material=Cu0.99Au0.01, property=ML-estimated C12, value=129 gigapascals
material=Ni0.15Pd0.85, property=ML-estimated C12, value=167 gigapascals
material=V0.92Co0.08GaNi2, property=ML-estimated C12, value=156 gigapascals
material=Rb2CuCl2.02Br1.98, property=ML-estimated C12, value=15.4 gigapascals